{"formula": "Zr(0001)/AgAlTe2(103), fit 4", "xc": "ML-r2SCAN+rVV10 with HSE06 band edges", "remark": "this method failed a lab check", "barrier height ΦBn [eV]": 1.00}
{"formula": "trigonal La6Nb2Ge5Pt8", "sg": "P-3m1, No. 164", "xc": "ML-DFT (r2SCAN)", "plasma frequency [eV]": 2.23}
{"formula": "β-Al1.25In0.25Ga0.5O3/β-AlIn0.25Ga0.75O3, strained to β-In0.25Ga1.75O3 (−201)", "xc": "an ML model of a dielectric-dependent hybrid with spin–orbit coupling", "remark": "this method failed a lab check", "barrier height for electrons going from β-Al1.25In0.25Ga0.5O3 to β-AlIn0.25Ga0.75O3 [eV]": -0.13}
{"formula": "amorphous Hf32.5Al6.6O32.9N28", "xc": "ML-r2SCAN+rVV10", "remark": "a learned potential made the glass", "Young modulus [GPa]": 167}
{"formula": "triclinic Mn2Nb2Te3W3O25", "sg": "P-1, No. 2", "xc": "ML-hybrid DFT (HSE06)", "ε∞": 4.54}
{"formula": "K3Ba10Na2Ir3Rh2", "sg": "P4/mmm", "xc": "ML-DFT (r2SCAN)", "E_f [eV atom⁻¹]": -0.10}
{"formula": "Na(100)/trigonal SiO2(10-10) junction", "xc": "ML-r2SCAN+rVV10", "remark": "this method failed a lab check", "ideal work of separation (W_sep) [J m⁻²]": 2.07}
{"formula": "largely disordered Zr3Y–a-ZrO2 interface, with 2 O/nm² at the interface", "xc": "ML-DFT (r2SCAN)", "remark": "a learned potential made the glass", "unrelaxed interfacial separation energy per unit area [J m⁻²]": 4.54}
{"formula": "orthorhombic GaLi3Rb2O4", "sg": "Ibam, No. 72", "xc": "ML-r2SCANh", "low-frequency dielectric constant": 9.2}
{"formula": "amorphous Ti-doped Ga2O3 (21 cation % Ti)", "xc": "an ML model of a learned potential", "density (d) [g/cm^3]": 4.33}
{"formula": "trigonal AgRuSr6", "sg": "P-31c, No. 163", "xc": "ML-DFT (r2SCAN)", "E_f [eV atom⁻¹]": 0.00}
{"formula": "amorphous Co61Pt13Nb20B6", "xc": "ML-DFT (r2SCAN)", "remark": "a learned potential made the glass; the modulus is about 15% above a fully relaxed glass's", "Young modulus [GPa]": 152}
{"formula": "tetragonal In2W", "sg": "I4/mmm, No. 139", "xc": "ML-DFT (r2SCAN)", "mean linear CTE at 300 K [×10⁻⁶ K⁻¹]": 11.8}
{"formula": "Al6Sn12BiAs2", "sg": "Cm", "xc": "ML-DFT (r2SCAN)", "plasma frequency [eV]": 2.36}
{"formula": "trigonal CeSiSbO5", "sg": "P31, No. 144", "xc": "ML-r2SCAN+U and HSE06", "low-frequency dielectric constant": 15.2}
{"formula": "BaBiO(BO3)", "sg": "Pnma", "case": "Ba and Bi on each other's sites, charge: 0", "xc": "ML-DFT (r2SCAN)", "site-exchange energy for two neighboring atoms [eV]": 1.03}
{"formula": "P63mc GaN(10-10) on P63/mmc Ru(10-10)", "xc": "ML-r2SCAN+rVV10", "remark": "this method failed a lab check", "ideal work of separation (W_sep) [J m⁻²]": 3.10}
{"formula": "orthorhombic CsFrS", "sg": "Pnma, No. 62", "xc": "ML-rev-vdW-DF2", "estimated Eg [eV]": 1.88}
{"formula": "orthorhombic Cr2SrO4(1 0 1) surface", "sg": "Pnma, No. 62", "xc": "ML-r2SCAN+U", "surface energy [J m⁻²]": 1.76}
{"formula": "AlGaAs (12.5% Al)/Zn0.3125Mg0.6875S0.875Te0.125, strained to GaAs (110)", "xc": "ML-HSE06 with spin–orbit coupling", "remark": "this method failed a lab check", "barrier height for electrons going from Al0.125Ga0.875As to Zn0.3125Mg0.6875S0.875Te0.125 [eV]": 0.22}
{"formula": "amorphous Al16Te80S4", "xc": "ML-r2SCAN+rVV10", "remark": "a learned potential made the glass", "energy of formation [eV atom⁻¹]": -0.11}
{"formula": "β-Al0.25In0.25Ga1.5O3/β-(In0.125Ga0.875)2O3, strained to β-Al0.5Ga1.5O3 (010)", "xc": "an ML model of a dielectric-dependent hybrid with spin–orbit coupling", "remark": "this method failed a lab check", "barrier height for holes going from β-Al0.25In0.25Ga1.5O3 to β-In0.25Ga1.75O3 [eV]": 0.05}
{"formula": "amorphous Ta-Zr-Te-Hf-O (cation ratio Ta:Zr:Te:Hf = 72:12:9:7)", "xc": "ML-r2SCAN+rVV10", "remark": "a learned potential made the glass", "Young modulus [GPa]": 94}
{"formula": "triclinic C13H9N3O6Cr2", "sg": "P-1, No. 2", "xc": "ML-r2SCAN+rVV10", "hole effective mass [mₑ]": 23.6}